Estimated by a model fitted to DFT

Compound, Functional, Ideal work of separation (W_sep) [J m-2]
Fm-3m Rh2P(111) on Pnma HfSi(001), estimated r²SCAN+rVV10, 3.9